Surrogate-model predictions for materials that may not exist (not simulated directly):

ML-r²SCAN+rVV10 predicts that Nb2SiTe2 in I4/mmm has an estimated E_g of 0.00 eV.

ML-r²SCAN+rVV10 gives Pt2O(SO4) in C2/m a heat of formation of -0.77 eV per atom.

ML-r²SCAN+rVV10 gives the TaCoSe4 homobilayer (remark: this method failed a lab check) a separation energy per unit area of 0.345 J/m².

ML-r²SCAN+U gives a neutral Si vacancy (VSi) in Li2Ca6Mn8Si15H3O45B in P1, #1 (Si-rich conditions) a formation enthalpy of 2.48 eV.